Estimates, from a fitted model

# ML-estimated forbidden gap [electronvolts]; ML-estimated formation enthalpy [eV per atom]; ML-estimated Debye temperature [kelvins]; ML-estimated thermal conductivity [W/(m K)]; ML-estimated bulk modulus B [GPa]
BaRu2O6: 0.39 -1.56 312 5.7 87
RbNaLiCl3: 7.96 -2.15 247 1.2 21.3
LiTmBi2Te2O11: 3.28 -1.79 344 1.4 105
Rb4CaNiS4: 1.76 -1.33 197 0.9 24.9
Ba0.96Sr0.04N2: 1.16 -0.60 273 1.8 54
BiAuSe3 (R-3m): 0.55 -0.19 146 0.70 40.0
TlBiGe2S6: 1.91 -0.42 198 0.64 26.6
PrZnV0.1P0.9O: 1.36 -2.03 344 2.6 98